Surrogate-model predictions for possibly hypothetical materials.

When Mn4Co3 (space group P1, triclinic) is calculated with ML-DFT (r2SCAN), the interband ε2 (0.75 eV) is 47.2.

When CoRh3In4 (space group I4/mmm) is calculated with ML-DFT (r2SCAN), the interband ε2 (0.75 eV) is 27.6.

We ran ML-DFT (r2SCAN) on LaHfNi2Pd4 (space group Fmmm, orthorhombic) and found that its interband ε2 (0.75 eV) is 34.9.

We ran ML-DFT (r2SCAN) on PdSbTe4 (space group P2/m, monoclinic) and found that its interband ε2 (0.75 eV) is 63.

We ran ML-DFT (r2SCAN) on Cu3AsPdPtS6 (space group Imma, orthorhombic) and found that its interband ε2 (0.75 eV) is 18.5.

When Sr4Ni2Ga3 (space group C2/m, monoclinic) is calculated with ML-DFT (r2SCAN), the interband ε2 (0.75 eV) is 44.2.

We ran ML-DFT (r2SCAN) on Nb3CrMn8 (space group R3m, rhombohedral) and found that its interband ε2 (0.75 eV) is 54.

When Sr2InCuP2 (space group P-6m2, hexagonal) is calculated with ML-DFT (r2SCAN), the interband ε2 (0.75 eV) is 1.63.

We ran ML-DFT (r2SCAN) on Zr6RhBi2 (space group P-62m, hexagonal) and found that its interband ε2 (0.75 eV) is 36.4.

When Sr2Rh2Si (space group Fdd2, orthorhombic) is calculated with ML-DFT (r2SCAN), the interband ε2 (0.75 eV) is 33.0.

We ran ML-DFT (r2SCAN) on Sr2B2Ga3 (space group C2/m, monoclinic) and found that its interband ε2 (0.75 eV) is 23.9.

We ran ML-DFT (r2SCAN) on Zn8Pt2Te (space group C2/m, monoclinic) and found that its interband ε2 (0.75 eV) is 54.

When Hf3Th3V2S16 (space group P6/mmm, hexagonal) is calculated with ML-DFT (r2SCAN), the interband ε2 (0.75 eV) is 2.03.

We ran ML-DFT (r2SCAN) on Sr2Pd6B (space group Fm-3m, cubic) and found that its interband ε2 (0.75 eV) is 14.6.

We ran ML-DFT (r2SCAN) on Ca3Zn3Ga2 (space group Cmcm, orthorhombic) and found that its interband ε2 (0.75 eV) is 41.9.

We ran ML-DFT (r2SCAN) on Zr2RuBr (space group P4/mmm, tetragonal) and found that its interband ε2 (0.75 eV) is 18.5.

We ran ML-DFT (r2SCAN) on BaAl3 (space group Cmcm, orthorhombic) and found that its interband ε2 (0.75 eV) is 31.3.

When BaPt2GeSb (space group P21/m) is calculated with ML-DFT (r2SCAN), the interband ε2 (0.75 eV) is 35.8.

When NiTiO4 (space group Cmmm, orthorhombic) is calculated with ML-r2SCAN+U, the interband ε2 (0.75 eV) is 1.99.

We ran ML-DFT (r2SCAN) on LaMgSi (space group P213, cubic) and found that its interband ε2 (0.75 eV) is 28.4.

When MgAgRuCo (space group F-43m, cubic) is calculated with ML-DFT (r2SCAN), the interband ε2 (0.75 eV) is 54.

We ran ML-DFT (r2SCAN) on Y3RhZn2Sb3 (space group P-62m, hexagonal) and found that its interband ε2 (0.75 eV) is 15.9.

We ran ML-DFT (r2SCAN) on La2YMg42Au3 (space group P4/n, tetragonal) and found that its interband ε2 (0.75 eV) is 99.

When Sc2CoSn (space group P4/mmm, tetragonal) is calculated with ML-DFT (r2SCAN), the interband ε2 (0.75 eV) is 25.2.

When TiNbSn2 (space group Pmm2) is calculated with ML-DFT (r2SCAN), the interband ε2 (0.75 eV) is 40.1.

We ran ML-DFT (r2SCAN) on Pt2PdSb (space group P-6m2, hexagonal) and found that its interband ε2 (0.75 eV) is 36.0.

When Cs3PtP2 (space group C2/c, monoclinic) is calculated with ML-DFT (r2SCAN), the interband ε2 (0.75 eV) is 0.62.

We ran ML-DFT (r2SCAN) on Fe2OsAl (space group P42/mmc, tetragonal) and found that its interband ε2 (0.75 eV) is 39.3.

We ran ML-DFT (r2SCAN) on Ti3VGa2 (space group P-3m1, trigonal) and found that its interband ε2 (0.75 eV) is 28.7.

When YZrC (space group P4/nmm, tetragonal) is calculated with ML-DFT (r2SCAN), the interband ε2 (0.75 eV) is 25.2.

When Zr6ZnCdRu4 (space group P1) is calculated with ML-DFT (r2SCAN), the interband ε2 (0.75 eV) is 48.4.

When Mg2ZnAs3 (space group Fmmm) is calculated with ML-r2SCAN+rVV10, the interband ε2 (0.75 eV) is 11.3.